# Approximate values from a learned model for real and hypothetical materials

[ML-r²SCAN] Cu₂PdLa (001) surface (Pmma, #51): work function = 3.15 eV
[ML-r²SCAN] amorphous Si55La45 oxide (remark: a learned potential made the glass): predicted gap with tail states = 4.56 eV
[ML-r²SCAN] Ge (I41/amd), dilute Ta solute: heat of solution from its element = 1.38 eV
[ML-r²SCAN] Ti2Pd8P (Immm): bulk modulus = 183 GPa